Compound & Space group & Functional & Result \\
\hline
MoO3 & R-3c & ML-r²SCAN & α$_V$/3 at 300 K 17 10⁻⁶/K \\
Sr$_2$In$_2$O$_6$ & Amm2 & ML-r2SCAN, quasi-harmonic to first order & r2SCAN-calculated average linear thermal expansivity at T = 300 K 11 10⁻⁶/K \\
ZnAgCu$_4$ & F$\bar{4}$3m & ML-r2SCAN, quasi-harmonic to first order & r2SCAN-calculated average linear thermal expansivity at T = 300 K 18 10⁻⁶/K \\
La$_3$FeSi$_2$Ni$_3$Pd$_2$ & P3m1 & ML-r2SCAN, quasi-harmonic to first order & r2SCAN-calculated average linear thermal expansivity at T = 300 K 11 10⁻⁶/K \\